| crystal | space group | theory | enthalpy of formation [eV/atom] |
|---|---|---|---|
| ReY2B6 | Pbam, No. 55 | ML-r2SCAN meta-GGA | -0.68 |
| CuSnAsP | Pna21 | ML-r2SCAN meta-GGA | -0.04 |
| SnVP | Pnma | ML-r2SCAN+rVV10 | -0.36 |
| CoMg2Hf | P4/nmm, No. 129 | ML-r2SCAN meta-GGA | -0.16 |